Crystal & Method & Hole barrier from CuInSe$_{2}$ into LiI [eV] \\
\hline
CuInSe$_{2}$(110) on top of LiI(110) & ML-r2SCAN+rVV10 with HSE06 band edges & 1.27 \\